Q: What does ML-r2SCAN with HSE06 band edges give for the TaRu/AlGaN₂(101̄0) metal-semiconductor junction (remark: this method failed a lab check)?
A: The electron injection barrier is 1.54 eV.